Surrogate-model predictions for materials that may not exist (not first-principles results)

[ML-DFT-r2SCAN] GaVF6 (R-3, no. 148) (remark: without LO-TO splitting): top zone-centre optical mode = 634 cm-1